Machine-learning estimates, not calculations

ML-predicted r2SCAN predicts that As hopping via vacancies in ZrO2 (P21/c) (monoclinic, on O's site, paired with a vacancy of O, charge -1) has a migration barrier of 3.05 eV.
ML-HSE06 gives a complex of the Ti_Hf substitutional defect and substitutional P on the Hf site at nearest-neighbour separation in monoclinic HfO2 a binding energy associated with P_Hf(-3) + Ti_Hf(-1) → P_Hf–Ti_Hf(-4) of -0.23 eV.
estimated HSE06 predicts that Nb_int with charge +1 in SiC (3C) has a hopping barrier for long-range diffusion of 1.72 eV.
ML-predicted HSE06 predicts that Fe on Al's site next to interstitial H in wurtzite AlN (remark: shallow levels aren't counted) has a +1/0 thermodynamic level (from VBM) of 1.98 eV.
ML-estimated HSE06 predicts that an interstitial Mn atom next to a single Be interstitial in diamond cubic Si (remark: shallow levels aren't counted) has a transition level below conduction band (+2/+1) of 1.01 eV.